# Predictions of a model fitted to DFT for real and hypothetical materials

Bi₃ScO₆ (space group P2₁/c, #14) by ML-r2SCAN meta-GGA → effective mass of holes 1.72 m₀